Neural-network predictions for known or invented materials (not calculations)

When a neutral single vacancy in cobalt (Co) in #194 (Co-rich conditions) is calculated with ML-r2SCAN, the unrelaxed formation energy is 1.75 eV.
When a neutral Y vacancy in N16 Pu3 Th1 Y3 Zr9 in #221 (Y-rich conditions) is calculated with ML-r2SCAN, the unrelaxed formation energy is 4.92 eV.
When a neutral Se vacancy in Bi1 Ru9 S8 Se1 in #123 (Se-rich conditions) is calculated with ML-r2SCAN, the unrelaxed formation energy is 2.86 eV.
When a neutral O vacancy in Ba2GaSbO6 in I4/m (O-rich) is calculated with ML-r2SCAN, the unrelaxed formation energy is 4.39 eV.
We ran ML-r2SCAN on a neutral Ca vacancy in Al3 Ca2 Pd2 in #185 (Ca-rich conditions) and found that its unrelaxed formation energy is 2.54 eV.
We ran ML-r2SCAN on a neutral N vacancy in Hf4Mn2N in Fd-3m (N-rich) and found that its unrelaxed formation energy is 4.57 eV.
When a neutral Ba vacancy in Ba6 Ge1 La3 in #11 (Ba-rich conditions) is calculated with ML-r2SCAN, the unrelaxed formation energy is 1.28 eV.
We ran ML-r2SCAN on a neutral K vacancy in K1 O6 V4 in #123 (K-rich conditions) and found that its unrelaxed formation energy is 2.62 eV.
We ran ML-r2SCAN on a neutral O vacancy in SrNb6O16 in Ibam (O-rich) and found that its unrelaxed formation energy is 5.4 eV.
We ran ML-r2SCAN+rVV10 on a neutral Se vacancy in Cd4 S1 Se3 in #215 (Se-rich conditions) and found that its unrelaxed formation energy is 3.79 eV.
When a neutral Ga vacancy in Ag2 F7 Ga1 Mn1 in #74 (Ga-rich conditions) is calculated with ML-r2SCAN, the unrelaxed formation energy is 11.3 eV.
We ran ML-r2SCAN on a neutral F vacancy in Ca2 Cs3 F9 Na1 in #164 (F-rich conditions) and found that its unrelaxed formation energy is 1.77 eV.
When a neutral Nb vacancy in B7 Nb2 in #55 (Nb-rich conditions) is calculated with ML-r2SCAN, the unrelaxed formation energy is 3.43 eV.
We ran ML-r2SCAN on a neutral C vacancy in As1 C2 Ga1 Mn4 in #187 (C-rich conditions) and found that its unrelaxed formation energy is 0.91 eV.
When a neutral Au vacancy in Sc3PdAu2 in P4/mmm (Au-rich) is calculated with ML-r2SCAN, the unrelaxed formation energy is 2.03 eV.
When a neutral In vacancy in MgInAlTe4 in I-4 (In-rich) is calculated with ML-r2SCAN+rVV10, the unrelaxed formation energy is 4.04 eV.
We ran ML-r2SCAN on a neutral V vacancy in Ag3V4S8 in Cm (V-rich) and found that its unrelaxed formation energy is 4.53 eV.
We ran ML-r2SCAN+rVV10 on a neutral Sb vacancy in Pt3Sb4 in R-3m (Sb-rich) and found that its unrelaxed formation energy is 2.22 eV.
We ran ML-r2SCAN on a neutral Nb vacancy in Nb4VS8 in P63/mmc (Nb-rich) and found that its unrelaxed formation energy is 5.7 eV.
When a neutral Al vacancy in Pd3Al2Si4 in Cmcm (Al-rich) is calculated with ML-r2SCAN, the unrelaxed formation energy is 1.58 eV.
When a neutral Ti vacancy in Ga8 N3 Ti12 in #155 (Ti-rich conditions) is calculated with ML-r2SCAN, the unrelaxed formation energy is 2.70 eV.
We ran ML-r2SCAN on a neutral N vacancy in Y6C3N2 in R-3m (N-rich) and found that its unrelaxed formation energy is 3.89 eV.
We ran ML-r2SCAN on a neutral Po vacancy in Po1 Si1 Zn3 in #74 (Po-rich conditions) and found that its unrelaxed formation energy is 2.43 eV.
We ran ML-r2SCAN on a neutral Mn vacancy in Mn6 V2 Zr1 in #191 (Mn-rich conditions) and found that its unrelaxed formation energy is 1.99 eV.